A fitted model's guesses (not first-principles results):

formula, symmetry, case, method, remark, result
Co(0001) on HfO2(101) (tetragonal zirconia structure), -, -, ML-r2SCAN+rVV10 with HSE06 band edges, -, n-type SBH 2.5 eV
AsSeI, R3m, -, ML-HSE06+D3, -, static dielectric constant 59
K2FeI4, P21, -, ML-r2SCAN+U+rVV10, -, shear modulus μ 5 GPa
Ca-terminated CaTiO₃(010)–Bi(0001) interface, -, -, ML-r2SCAN+rVV10 with HSE06 band edges, -, n-type SBH 2.0 eV
triclinic ZnSe₂O₆·6H₂O, P1̄, -, ML-r2SCAN+rVV10, without LO-TO splitting, highest-frequency Γ mode without LO–TO splitting 3714 1/cm
tetragonal AlCd₈Cs₃P₈Rb₂, I4mm, -, ML-HSE06, -, estimated energy gap 1.3 eV
tetragonal CoFeZr₄, I422, "neutral cobalt vacancy (V_Co), Co-rich growth conditions", ML-r²SCAN, -, defect formation enthalpy ΔH_f 1.6 eV
CdS/CdSe on CdS0.6875Te0.3125(001), -, -, ML-HSE06 + SOC, this method failed a lab check, CBO (CdSe relative to CdS) -0.1 eV
film of Pt(110) (Fm3̄m) on Tl₂O(0001) (R3̄m), -, -, ML-r2SCAN+rVV10 with HSE06 band edges, this method failed a lab check, n-type SBH 0.0 eV
"AgTaO₃/SrSnO₃ interface, coherently strained to (001)-oriented PbHfO₃", -, -, an ML model of a dielectric-dependent hybrid + SOC, this method failed a lab check, VBO (AgTaO₃ relative to SrSnO₃) 1.1 eV
cubic BiF₆K(110) slab, Ia3̄, from the bulk band edges, ML-HSE06, -, valence band maximum below the vacuum level 11.6 eV
a-Ta₀.₄₃Al₀.₄Sc₀.₁₇O₁.₄₀₄N₀.₃₅₁, -, -, an ML model of a learned potential, -, mass density (ρ) 5.7 g/cm^3
a-HfO₂/crystalline MoScC₂ interface, -, -, ML-r²SCAN, a learned potential made the glass, unrelaxed work of separation 2.1 J m-2
a-Ge₅Te₆₀S₃₅, -, -, ML-r²SCAN, a learned potential made the glass, dielectric constant κ (static) 25
monoclinic Ge₃N₆W, P2₁, "interchange of one Ge atom and one W atom, charge: 0", ML-r²SCAN, -, site-exchange energy for two neighboring atoms 1.3 eV
monoclinic Cu₃NiY₄, Pm, -, ML-r²SCAN, -, shear modulus μ 22 GPa